* HgTl2S2 (No. 12): ML-r2SCAN+rVV10 shear modulus 7.5 GPa
* Zr2IrZn (Amm2): ML-DFT (r2SCAN) predicted band gap 0.00 eV
* CuBiW2O8 (P-3m1): ML-DFT (r2SCAN) electronic permittivity 4.60
* Zn6Pt3Ca2 (No. 189): ML-DFT (r2SCAN) predicted band gap 0.00 eV
* BaCdAs2O7 (P-1), (10-3) surface: ML-r2SCAN+U surface energy 0.54 J/m2
* a-Al2O3 with a crystalline Ta3Ru metal gate, with 7 O/nm² at the interface: ML-DFT (r2SCAN) (remark: a learned potential made the glass; this method failed a lab check) effective work function 4.35 eV
* C8H12Cl2As6O4 (No. 15): ML-r2SCAN+rVV10 mean electron mass 1.71 m_e
* In0.375Ga0.625As0.125Sb0.875/In0.25Al0.75P0.4375Sb0.5625 heterostructure, coherently strained to (110)-oriented Al0.1875Ga0.8125Sb: ML-HSE06 with spin–orbit coupling (remark: this method failed a lab check) electron barrier from the first layer into the second 0.37 eV
* Al5Si (P4/mmm), (112) surface: ML-DFT (r2SCAN) surface energy 0.85 J/m2
* C12H34N2Nd2O26As4 (No. 2): ML-hybrid DFT (HSE06) (remark: 4f levels left out) predicted band gap 6.11 eV
* TiAl/O-terminated diamond(111) interface: ML-r2SCAN with HSE06 band edges (remark: this method failed a lab check) electron barrier 3.29 eV
* CdY8Te4Se3 (No. 166): ML-r2SCAN+rVV10 predicted band gap 0.00 eV
* Cd3Al6Y4S18 (No. 11), Cl_S: ML-hybrid DFT (HSE06) (remark: further charges may be stable) transition level above valence band (0/-1) 3.11 eV
* ScAl3(111) on Sb2Se3(100): ML-r2SCAN+rVV10 (remark: this method failed a lab check) work of separation 0.97 J/m²
* SnGeBi3Rh2S11 (No. 47): ML-r2SCAN+rVV10 shear modulus 27.1 GPa
* two-layer MnTiTe3 slab: ML-r2SCAN+rVV10 (remark: this method failed a lab check) work of separation 0.337 J/m²
* Mo2Mn7Ac7N15 (No. 1): ML-DFT (r2SCAN) phonon-limited resistivity at 300 K 187 μΩ cm
* NiCdMgTe3 (No. 26): ML-DFT (r2SCAN) electronic permittivity 8.3
* CaZr0.5Sn0.5O3/LaScO3 on Ba0.5Pb0.5TiO3(001): an ML model of a dielectric-dependent hybrid with spin–orbit coupling (remark: this method failed a lab check) hole barrier from the first layer into the second -0.77 eV
* Zr6InCo16Sb (Pc): ML-DFT (r2SCAN) predicted band gap 0.00 eV
* CuCr2As4O14 (No. 14): ML-r2SCAN+U predicted band gap 1.73 eV
* Ag3CsS2 (No. 12), (310) face: ML-DFT (r2SCAN) ionization energy 4.32 eV
* Mg4Al6O13 (I-43m): ML-hybrid DFT (HSE06) electronic permittivity 2.44
* NH4RbCl2 (Pnma): ML-hybrid DFT (HSE06) electronic permittivity 2.41